Surrogate-model predictions

With surrogate r2SCAN+rVV10, we obtain for the α2-Ti$_3$Al(0001)/cubic LaPt$_2$(111) interface a work of separation W$_{sep}$ of 3.5 J m⁻².
Calculations on the tetragonal niobium phosphide (101)/cubic lanthanum dihydride (110) interface with surrogate r2SCAN+rVV10 yield a work of separation W$_{sep}$ of 2.08 J m⁻².
Calculations on the hexagonal CaAgAs(10-10)/orthorhombic silver thiophosphate (100) interface with surrogate r2SCAN+rVV10 yield a work of separation W$_{sep}$ of 1.41 J m⁻².
With surrogate r2SCAN+rVV10, we obtain for the body-centered tetragonal indium(001)/tetragonal cadmium tin phosphide (110) interface (remark: this method failed a lab check: work of separation) a work of separation W$_{sep}$ of 0.88 J m⁻².
With surrogate r2SCAN+rVV10, we obtain for Pm-3n Nb3Au(110) on P-62m Pd2Si(10-10) a work of separation W$_{sep}$ of 4.15 J m⁻².
With surrogate r2SCAN+rVV10, we obtain for the hexagonal Ru$_2$B$_3$(10-10)/bcc chromium(110) interface a work of separation W$_{sep}$ of 5.05 J m⁻².
Calculations on the body-centered tetragonal indium(110)/cubic sodium sulfide (111) interface with surrogate r2SCAN+rVV10 (remark: this method failed a lab check: work of separation) yield a work of separation W$_{sep}$ of 0.37 J m⁻².
Calculations on the cubic LaNi$_2$(111)/zinc-blende aluminum antimonide (111)B interface with surrogate r2SCAN+rVV10 (remark: this method failed a lab check: work of separation) yield a work of separation W$_{sep}$ of 2.73 J m⁻².
With surrogate r2SCAN+rVV10, we obtain for the tetragonal Ir$_3$Si(101)/rhombohedral Pt$_2$Te$_3$(0001) interface a work of separation W$_{sep}$ of 1.7 J m⁻².
Calculations on P63/mmc BN(0001) on P-3m1 BaMg2Bi2(0001) with surrogate r2SCAN+rVV10 yield a work of separation W$_{sep}$ of 0.37 J m⁻².
Calculations on the cubic LaPd$_3$(111)/hexagonal pentatitanium trisilicide (10-10) interface with surrogate r2SCAN+rVV10 yield a work of separation W$_{sep}$ of 3.14 J m⁻².
With surrogate r2SCAN+rVV10, we obtain for the orthorhombic scandium monosilicide (001)/cubic LuRh$_2$(111) interface a work of separation W$_{sep}$ of 3.87 J m⁻².
Calculations on the cubic LuMg(100)/hexagonal indium nitride (11-20) interface with surrogate r2SCAN+rVV10 (remark: this method failed a lab check: work of separation) yield a work of separation W$_{sep}$ of 3.38 J m⁻².
Calculations on the calcium carbonate (10−14)/titanium(0001) interface with surrogate r2SCAN+rVV10 (remark: this method failed a lab check: a work of adhesion's change between two substrates) yield a work of separation W$_{sep}$ of 1.15 J m⁻².
Calculations on Fm-3m SrS(100) on P-1 Nb2Se9(001) with surrogate r2SCAN+rVV10 yield a work of separation W$_{sep}$ of 0.43 J m⁻².
With surrogate r2SCAN+rVV10, we obtain for P42/nmc HfO2(100) on Pa-3 PtAs2(110) a work of separation W$_{sep}$ of 1.01 J m⁻².
Calculations on I4/m Nb5Se4(100) on Fm-3m BaTe(100) with surrogate r2SCAN+rVV10 (remark: this method failed a lab check: work of separation) yield a work of separation W$_{sep}$ of 0.22 J m⁻².
Calculations on the cubic LaCd(111)/fcc copper(111) interface with surrogate r2SCAN+rVV10 yield a work of separation W$_{sep}$ of 2.25 J m⁻².
With surrogate r2SCAN+rVV10, we obtain for the rhombohedral sodium yttrium sulfide (10-14)/orthorhombic gold(III) oxide (110) interface a work of separation W$_{sep}$ of 2.52 J m⁻².
Calculations on the hexagonal titanium(0001)/cubic cobalt monosilicide (111) interface with surrogate r2SCAN+rVV10 yield a work of separation W$_{sep}$ of 5.04 J m⁻².
Calculations on the cubic actinium dihydride (110)/orthorhombic Ba$_2$ZnAs$_2$(110) interface with surrogate r2SCAN+rVV10 (remark: this method failed a lab check: work of separation) yield a work of separation W$_{sep}$ of 0.91 J m⁻².
Calculations on the tetragonal MnIr(110)/tantalum nitride (10-11) (P-62m) interface with surrogate r2SCAN+rVV10 yield a work of separation W$_{sep}$ of 3.58 J m⁻².
Calculations on Fddd TiGe2(111) on I4/mcm Cr5B3(112) with surrogate r2SCAN+rVV10 yield a work of separation W$_{sep}$ of 4.09 J m⁻².
With surrogate r2SCAN+rVV10, we obtain for the C15 MgCu$_2$(111)/tetragonal ditantalum boride (001) interface a work of separation W$_{sep}$ of 3.76 J m⁻².
Calculations on the cubic magnesium ditelluride (100)/trigonal cadmium metaarsenate (10-10) interface with surrogate r2SCAN+rVV10 yield a work of separation W$_{sep}$ of 1.01 J m⁻².
With surrogate r2SCAN+rVV10, we obtain for P-3m1 ZrS2(0001) on P-3m1 MgI2(0001) a work of separation W$_{sep}$ of 0.23 J m⁻².
With surrogate r2SCAN+rVV10, we obtain for the fcc gold(110)/rhombohedral Ca$_2$PI(0001) interface (remark: this method failed a lab check: work of separation) a work of separation W$_{sep}$ of 0.4 J m⁻².
With surrogate r2SCAN+rVV10, we obtain for the cubic V$_3$Ge(111)/hexagonal molybdenum disulfide (0001) interface (remark: this method failed a lab check: work of separation) a work of separation W$_{sep}$ of 1.53 J m⁻².
Calculations on Cmmm Nb5B6(010) on I41md TaAs(101) with surrogate r2SCAN+rVV10 yield a work of separation W$_{sep}$ of 3.93 J m⁻².
With surrogate r2SCAN+rVV10, we obtain for the hexagonal niobium disilicide (0001)/hexagonal cadmium sulfide (0001)A interface (remark: this method failed a lab check: work of separation) a work of separation W$_{sep}$ of 1.39 J m⁻².
With surrogate r2SCAN+rVV10, we obtain for the hexagonal Nb$_3$Te$_4$(10-10)/rhombohedral Pd$_{20}$Te$_7$(11-20) interface a work of separation W$_{sep}$ of 1.42 J m⁻².
Calculations on the cubic PdCu$_3$(100)/kesterite CZTS(100) interface with surrogate r2SCAN+rVV10 (remark: this method failed a lab check: work of separation) yield a work of separation W$_{sep}$ of 1.96 J m⁻².